- SrMoO4(001) with an Al3Sc(111) overlayer: ML-r²SCAN+rVV10 (remark: this method failed a lab check) interfacial work of separation 0.92 J/m^2
- Ta2C(0001) with a Rh(111) overlayer: ML-r²SCAN+rVV10 (remark: this method failed a lab check) interfacial work of separation 6.32 J/m^2
- YSi(010) with a CuAu(101) overlayer: ML-r²SCAN+rVV10 (remark: this method failed a lab check) interfacial work of separation 2.36 J/m^2
- LaB6(111) with a Rh(111) overlayer: ML-r²SCAN+rVV10 (remark: this method failed a lab check) interfacial work of separation 3.30 J/m^2